Estimates for ideal, clean interfaces

Task: estimate the ML-r²SCAN+rVV10 result for Na (110) [Im$\bar{3}$m]/Ge (110) [Fd$\bar{3}$m] (remark: this method failed a lab check: work of separation).
Answer: W$_{sep}$ 1.65 J m-2